Surrogate-model predictions

1. zinc-blende GaSb, Ba_Ga-La_Ga complex: ML-estimated HSE06 association energy for Ba_Ga(-1) + La_Ga(0) → Ba_Ga–La_Ga(-1) -0.03 eV
2. zinc-blende AlAs, W-on-Al substitution paired with one S atom in place of a host As atom at nearest-neighbour distance: ML-predicted HSE06 (remark: shallow levels aren't counted) thermodynamic 0/-1 level above the valence band 2 eV
3. m-ZrO2, first-neighbour pair formed by a single O vacancy and one Mn atom in an interstitial position: estimated HSE06 E_B (neutral) 1.05 eV
4. wurtzite GaN, Hf on Ga's site next to Sn on Ga's site: ML-estimated HSE06 binding energy with the Fermi level at the conduction band's bottom -0.31 eV
5. α-Al2O3, W_Al-H_i pair: ML-HSE06 (remark: shallow levels aren't counted) (+2/+1) level measured from the valence band maximum 4.05 eV
6. BN in F-43m, Y substituting B and migrating via a B vacancy in charge state -3, zinc-blende: estimated r2SCAN kinetic barrier to long-range diffusion 3.77 eV
7. monoclinic HfO2 in P21/c, interstitial Hf adjacent to B substituting for Hf: ML-HSE06 (remark: shallow levels aren't counted) ε(+3/+2) referenced to the valence band edge 3.63 eV
8. diamond, O at a site normally held by C directly beside Sb occupying one C site: surrogate HSE06 binding energy evaluated at the valence band's top 0.62 eV
9. β-Ga2O3, complex of Cl in place of one O atom and a Li interstitial: ML-estimated HSE06 binding energy (Fermi level at mid-gap) -0.35 eV
10. Si in Fd-3m, Ta hopping via vacancies, diamond-cubic, on Si's site, paired with a vacancy of Si, charge 0: estimated r2SCAN kinetic barrier to long-range diffusion 2.11 eV
11. ZnSe, 0 state of Ta_Zn + V_Zn complex, zinc-blende: ML-r2SCAN rate-limiting migration barrier 1.7 eV
12. wurtzite AlN in P63mc, tellurium in place of one nitrogen atom paired with an extra, interstitial chromium atom: ML-HSE06 pair binding energy for a Fermi level at mid-gap -0.18 eV